Values estimated by a neural network for materials that may not exist:

compound; symmetry; functional; μ_0M_s [T]
Ra3MnTa2O9; P-3m1; ML-r2SCAN+U; 0.000
Sr5Cu3NiF18; Cmc21, orthorhombic; ML-r2SCAN meta-GGA; 0.054